Estimates, from a fitted model

ML-estimated band gap [eV]:
KGaS2 = 3.7
MgNNa = 2.2
TlGeI3 = 1.8
Sr2ScNbSe6 = 0.77
BiHoO8V2 = 2.6
MgPdO3 = 1.9
CsTiB3O7 = 3.6
CoP2C3NO6F = 3.9